Neural-network predictions

compound  method  remark  ideal work of separation [J m⁻²]
PdO₂ bilayer  ML-r2SCAN+rVV10  this method failed a lab check  0.384